Output of a DFT surrogate.

CdCaGe₂AsP₃ (#1) was studied in ML-r2SCAN+rVV10, where its bulk modulus B0 equals 59 GPa.
Ta₃Se₄ (#12) was studied in ML-DFT-HSE06, where its predicted band gap equals 0.00 eV.